Neural-network predictions for known or invented materials (not calculations):

We ran ML-r²SCAN+rVV10 on Tm8As3P3Os (R-3m) and found that its rms Fermi velocity ⟨v_F²⟩^(1/2) is 3.3 ×10⁵ m/s.
We ran ML-r²SCAN on La3PAl3Sn2 (P-62m) and found that its rms Fermi velocity ⟨v_F²⟩^(1/2) is 3.7 ×10⁵ m/s.
We ran ML-r²SCAN on Sc2Al7Ge (P-4m2) and found that its rms Fermi velocity ⟨v_F²⟩^(1/2) is 6.4 ×10⁵ m/s.
When La4In2N (I4/mmm) is calculated with ML-r²SCAN, the rms Fermi velocity ⟨v_F²⟩^(1/2) is 2.9 ×10⁵ m/s.
When Ba2AuBi3 (Pmm2) is calculated with ML-r²SCAN, the rms Fermi velocity ⟨v_F²⟩^(1/2) is 5.3 ×10⁵ m/s.
We ran ML-r²SCAN on BaRh2SnGe (I4mm) and found that its rms Fermi velocity ⟨v_F²⟩^(1/2) is 5.9 ×10⁵ m/s.
When Ce5P3 (Pnma) is calculated with ML-r²SCAN, the rms Fermi velocity ⟨v_F²⟩^(1/2) is 1.5 ×10⁵ m/s.
When Au6In2Sn (I41/amd) is calculated with ML-r²SCAN, the rms Fermi velocity ⟨v_F²⟩^(1/2) is 10 ×10⁵ m/s.
When NdSc2Ag4Au12 (Fmmm) is calculated with ML-r²SCAN, the rms Fermi velocity ⟨v_F²⟩^(1/2) is 6.0 ×10⁵ m/s.
We ran ML-r²SCAN on Y2HfGa (P4/mmm) and found that its rms Fermi velocity ⟨v_F²⟩^(1/2) is 3.7 ×10⁵ m/s.
We ran ML-r²SCAN on Al4Si3 (P4/mmm) and found that its rms Fermi velocity ⟨v_F²⟩^(1/2) is 9 ×10⁵ m/s.
When Ta2V2IrPbC2 (P1) is calculated with ML-r²SCAN, the rms Fermi velocity ⟨v_F²⟩^(1/2) is 2.9 ×10⁵ m/s.
We ran ML-r²SCAN on Sr4GaC3 (R-3m) and found that its rms Fermi velocity ⟨v_F²⟩^(1/2) is 3.3 ×10⁵ m/s.
When YFe2ZrO (P4/mmm) is calculated with ML-r²SCAN, the rms Fermi velocity ⟨v_F²⟩^(1/2) is 3.0 ×10⁵ m/s.
When In6Rh5Au (Cmmm) is calculated with ML-r²SCAN, the rms Fermi velocity ⟨v_F²⟩^(1/2) is 5.9 ×10⁵ m/s.
We ran ML-r²SCAN on TbCr2Ge2 (I4/mmm) and found that its rms Fermi velocity ⟨v_F²⟩^(1/2) is 3.8 ×10⁵ m/s.
We ran ML-r²SCAN on Ca8PdPtC6 (R-3m) and found that its rms Fermi velocity ⟨v_F²⟩^(1/2) is 2.6 ×10⁵ m/s.
We ran ML-r²SCAN on Ag5Zn6Al (Immm) and found that its rms Fermi velocity ⟨v_F²⟩^(1/2) is 12 ×10⁵ m/s.
We ran ML-r²SCAN on Sc3ZnC (Cmcm) and found that its rms Fermi velocity ⟨v_F²⟩^(1/2) is 2.5 ×10⁵ m/s.
We ran ML-r²SCAN on YHf3Mn3Zn8NiPt16 (P4/mmm) and found that its rms Fermi velocity ⟨v_F²⟩^(1/2) is 5.4 ×10⁵ m/s.
We ran ML-r²SCAN on ZnIn (C2/m) and found that its rms Fermi velocity ⟨v_F²⟩^(1/2) is 14 ×10⁵ m/s.
When ZrNb7Sb4N2 (I4/mmm) is calculated with ML-r²SCAN+rVV10, the rms Fermi velocity ⟨v_F²⟩^(1/2) is 3.6 ×10⁵ m/s.
When Au6Ga8Cu (Cm) is calculated with ML-r²SCAN, the rms Fermi velocity ⟨v_F²⟩^(1/2) is 9 ×10⁵ m/s.
We ran ML-r²SCAN on LaIrSi (P2_13) and found that its rms Fermi velocity ⟨v_F²⟩^(1/2) is 4.3 ×10⁵ m/s.